Rb₃TbV₂O₈ sample notes — ML-estimated thermal expansion coefficient should be 14.7 10⁻⁶/K.